Crystal, Theory, Remark, Static dielectric constant
amorphous Y66La34 oxide, ML-r²SCAN, a learned potential made the glass, 21
amorphous Sb19Ga9Sn4S68, ML-r²SCAN, a learned potential made the glass, 15
amorphous (Sn0.67Si0.33)O2, ML-r²SCAN, a learned potential made the glass, 10
"amorphous C-B-N (26 at.% B and 24 at.% N, balance C, 3.587 g/cc)", ML-r²SCAN, a learned potential made the glass, 10
amorphous Ti81La19 oxide, ML-r²SCAN, a learned potential made the glass, 30
amorphous Si31.1Al5.1O51.7N12.1, ML-r²SCAN, a learned potential made the glass, 5.0
"amorphous SiO₂–Y₂O₃–ZnO (76.5 mol% SiO₂, 9.3 mol% Y₂O₃, 14.2 mol% ZnO)", ML-r²SCAN, a learned potential made the glass, 6.7
amorphous Na83Si17 oxide, ML-r²SCAN, a learned potential made the glass, 8
"amorphous S-Sb (26 at.% Sb, balance S)", ML-r²SCAN, a learned potential made the glass, 14
amorphous gallium indium tin silicon oxide (Ga0.44In0.35Sn0.16Si0.05O1.605), ML-r²SCAN, a learned potential made the glass, 13
amorphous Zn36Ga36Al28 oxide, ML-r²SCAN, a learned potential made the glass, 11
amorphous Ni65B28Ca7 oxide, ML-r²SCAN, a learned potential made the glass, 10
"amorphous PbO–GeO₂ (62 mol% PbO, 38 mol% GeO₂)", ML-r²SCAN, a learned potential made the glass, 17
amorphous Ge62Cu26Hf12 oxynitride with 76% N, ML-r²SCAN, a learned potential made the glass, 14
amorphous Hf20.9Lu17.8O47.2N14.1, ML-r²SCAN, a learned potential made the glass, 20
amorphous La29.1Zn20.2O24.3N26.4, ML-r²SCAN, a learned potential made the glass, 25
amorphous Sb7Se3, ML-r²SCAN, a learned potential made the glass, 42
amorphous zinc hafnium indium oxide (Zn0.61Hf0.31In0.08O1.35), ML-r²SCAN, a learned potential made the glass, 16
amorphous Si26.7Al12.5B2.5O23.3N35, ML-r²SCAN, a learned potential made the glass, 8
amorphous yttrium lanthanum silicon oxide (Y0.55La0.3Si0.15O1.575), ML-r²SCAN, a learned potential made the glass, 19
amorphous Zr30.9P5.9O36.7N26.6, ML-r²SCAN, a learned potential made the glass, 25
amorphous Mg54La27Zr19 oxide, ML-r²SCAN, a learned potential made the glass, 18
amorphous Fe74Bi26 oxynitride with 37% N, ML-r²SCAN, a learned potential made the glass, 21
amorphous hafnium lanthanum aluminum oxide (Hf0.58La0.25Al0.17O1.79), ML-r²SCAN, a learned potential made the glass, 19